formula & symmetry & functional & result \\
\hline
intermetallic Rh2CuBi & C2, no. 5 & ML-r2SCAN, from the Fermi surface & directionally averaged Drude plasma energy 3.38 eV \\
intermetallic CuAu5Al(110) surface & Cmcm, no. 63 & ML-r2SCAN & surface energy γ 0.95 J/m² \\
Ba2Sr3Zr6SeS19 & P-31m, no. 162 & ML-HSE06 & predicted band-gap energy 2.35 eV \\
GeTeI4 & I41cd, no. 110 & ML-r2SCAN+rVV10 & predicted band-gap energy 1.23 eV \\